Estimates from a network trained on simulations (not calculations):

- Rb2MgCd2S4 (C2/m, No. 12): ML-r2SCAN+rVV10 CBM effective mass 0.30 m_e
- Li4ScOsS6 (C2): ML-r²SCAN CBM effective mass 2.55 m_e
- CsSi3BP4 (Pbcm, No. 57), carriers: both: ML-HSE06 with spin-orbit coupling where it matters CBM effective mass 0.56 m_e
- Ba2SbO2SCl (P2_1/m, No. 11): ML-r2SCAN+rVV10 CBM effective mass 0.98 m_e
- NaLu2ZnSnHO8 (P1, No. 1): ML-r²SCAN CBM effective mass 0.48 m_e
- FrNiO2 (Cmce): ML-r²SCAN CBM effective mass 14.6 m_e
- As9PH7ClF4 (I-42d): ML-r²SCAN CBM effective mass 1.37 m_e
- KGaCr2I4 (P-42m, No. 111): ML-r2SCAN+rVV10 CBM effective mass 1.31 m_e
- SnW(PO4)2 (C2/m, No. 12): ML-r²SCAN CBM effective mass 11.3 m_e
- CsFr2AlH6 (Fm-3m, No. 225): ML-r²SCAN CBM effective mass 0.37 m_e
- BaInSiH (P3m1, No. 156): ML-r²SCAN CBM effective mass 0.274 m_e
- Ra2Be3ZnF12 (P3221): ML-r2SCAN+U CBM effective mass 0.57 m_e